Estimates, from a fitted model

Columns: ML-estimated bulk modulus B [gigapascals]; ML-estimated atomic volume [Å³]; ML-estimated thermal conductivity [W/(m K)]; ML-estimated melting temperature [K]
ZnPS: 53 19.06 4.13 1288
MgZn0.8Ge1.2: 60 18.80 15.0 936
B2NPrRh2: 210 12.58 14.9 1983
Ir2MoSn9: 100 21.7 6.3 1243
Li4Mg2RhTl2: 42 18.18 43.4 853
KSb0.95B0.05Se2: 17 31.1 0.72 797
RhSi2Yb: 130 16.75 13.8 1729
HfCu3Se4: 45 21.6 2.98 1296